Estimates for ideal, clean interfaces

P6/mmm NbB2(10-11)/Pm-3m Ba3SnO(110) stack | ML-predicted r2SCAN+rVV10 | separation work: 1.12 J/m^2
Fm-3m KBr(100)/P4_2/nmc HgI2(001) stack | ML-predicted r2SCAN+rVV10 | separation work: 0.21 J/m^2
Fm-3m CeO2(111) on R-3m Al4C3(0001) | ML-predicted r2SCAN+rVV10 | separation work: 1.07 J/m^2
Cmcm ZrSi(111)/P4/nmm AcOCl(001) stack | ML-predicted r2SCAN+rVV10 (remark: this method failed a lab check: work of separation) | separation work: 0.61 J/m^2